Y2Tl3 [P4/m, No. 83] was studied in ML-r2SCAN, where its lowest plasmon frequency equals 11.5 eV. Within ML-HSE06, Cs2KPb3Te(CO3)2F3 [P3m1, No. 156] is found to have a predicted Eg^dir of 3.32 eV. the Ba5GeO4Br6 (11-1) surface [C2/c, No. 15] (from the bulk band edges) was studied in ML-HSE06, where its CBM depth below vacuum equals 0.69 eV. K2PdF [P2_1, No. 4] was studied in ML-DD-r²SCANH with spin-orbit coupling, where its lowest direct band-to-band transition energy minus band gap in DD-r2SCANH equals 0.127 eV. Within ML-r2SCAN, Ti18V3N6O32 [P2_1, No. 4] is found to have a VB1–VB2 splitting in the spin channel of the VBM of 0.011 eV. Ba2SrYO4 [P2/m] was studied in ML-r2SCAN, where its interband contribution to ε2 at 1.5 eV equals 0.528. Within ML-r²SCAN+rVV10, Cd2TeS [I-42d] (at 300 K) is found to have a heat-capacity-weighted anharmonic linewidth (% of frequency) of 2.12. Within ML-r2SCAN, Sc6CrNi3P10 [Pmc2_1, No. 26] is found to have a net magnetization of 0.001 Bohr magnetons per atom. Within ML-r²SCAN+rVV10, AsSbSe glass (atomic ratio As:Sb:Se = 19:6:75) (remark: a learned potential made the glass) is found to have a ⟨CN⟩ of 2.3. ReTi5 [P-6m2, No. 187] was studied in ML-r2SCAN, where its magnitude of the spin polarisation P at the Fermi energy equals 0.5 %. Ba3TcTi2O9 [P6_3mc, No. 186] (T = 300 K) was studied in ML-r²SCAN+U, where its 4ph percentage of the scattering rate of heat-carrying modes equals 5.42. Within ML-r2SCAN, Ni6BSn2 [P-62m] is found to have a hydrostatic bulk modulus of 179 GPa. Within ML-r2SCAN, RhPtC2 [P4/mmm] is found to have a lowest plasmon frequency of 12.8 eV. Rb3Nb4Tl4ClO14 [Cc, No. 9] was studied in ML-r²SCAN+rVV10 and r²SCAN, where its total infrared absorption intensity equals 25047 km/mol. Within ML-r²SCAN+rVV10, Y8HfN8F2 [R3m, No. 160] is found to have a cohesive energy per atom of 6.64 eV per atom. Within ML-r2SCAN, a neutral Ba vacancy in BaFe2 [P63/mmc] (Ba-rich) is found to have a change in total magnetization of 0.52 μ_B.